ML estimates for real and hypothetical materials (not simulated directly):

The H interstitial (H(i)) in Cs2SrCl4 (I4/mmm) was studied in an ML model of the study of a defect (r²SCAN+rVV10, against HSE06's band edges) (remark: further charges may be stable), where its ΔHf of the defect at EF = E_VBM + Eg/2 in its most favorable growth limit equals 1.8 eV. Within ML-r²SCAN with HSE06 band edges, N on S's site in Cu2SiS3 (Cc) (in the growth that favours it most) (remark: further charges may be stable) is found to have a formation energy (EF = Eg/2) of 1.3 eV. A substitutional Si impurity at the B site (SiB) in Sr2BN2F (Pnma) (at the chemical potential limit most favorable to the defect) was studied in ML-r²SCAN with HSE06 band edges (remark: further charges may be stable), where its formation energy (EF = Eg/2) equals 2.6 eV. Within ML-r²SCAN with HSE06 band edges, a substitutional As impurity at the Se site (AsSe) in Ta2Pt3Se8 (Pbam) (at the chemical potential limit most favorable to the defect) (remark: further charges may be stable) is found to have a formation energy (EF = Eg/2) of 1.1 eV. Within an ML model of the study of a defect (r²SCAN, against HSE06's band edges), the Ge interstitial (Ge(i)) in Bi2O2(SO4) (C2/c) (remark: further charges may be stable) is found to have a ΔHf of the defect at EF = E_VBM + Eg/2 in its most favorable growth limit of 3.5 eV. An As-on-Mg antisite defect (AsMg) in AcMg2(AsO4)2 (P21/c) (at the chemical potential limit most favorable to the defect) was studied in ML-r²SCAN with HSE06 band edges (remark: further charges may be stable), where its formation energy (EF = Eg/2) equals 1.5 eV. Within an ML model of the study of a defect (r²SCAN, against HSE06's band edges), a substitutional Nb impurity at the Ti site (NbTi) in cation-ordered orthorhombic ZnTiN2 (remark: further charges may be stable) is found to have a ΔHf of the defect at EF = E_VBM + Eg/2 in its most favorable growth limit of 0.3 eV. A substitutional O impurity at the N site (ON) in SrSi7N10 (Pc) (at the chemical potential limit most favorable to the defect) was studied in ML-r²SCAN with HSE06 band edges (remark: further charges may be stable), where its formation energy (EF = Eg/2) equals 0.5 eV. A substitutional K impurity at the Ra site (KRa) in RaAu2SnS4 (P21) (at the chemical potential limit most favorable to the defect) was studied in ML-r²SCAN+rVV10 with HSE06 band edges (remark: further charges may be stable), where its formation energy (EF = Eg/2) equals 0.0 eV. Interstitial V in RbKV2O6 (C2/c) (in the growth that favours it most) was studied in ML-r²SCAN with HSE06 band edges (remark: further charges may be stable), where its formation energy (EF = Eg/2) equals 1.1 eV. Within ML-r²SCAN+rVV10 with HSE06 band edges, Bi on Mg's site in Mg12Bi7Sb (R-3) (in the growth that favours it most) (remark: further charges may be stable) is found to have a formation energy (EF = Eg/2) of 1.5 eV. A native Al interstitial (Al(i)) in Cd2Al2Te5 (P-3m1) (at the chemical potential limit most favorable to the defect) was studied in ML-r²SCAN+rVV10 with HSE06 band edges (remark: further charges may be stable), where its formation energy (EF = Eg/2) equals 1.0 eV.